Task: estimate the ML-r²SCAN result for Sc2IrMg3 in R-3m.
Answer: reflectivity (450 nm) 48.2 %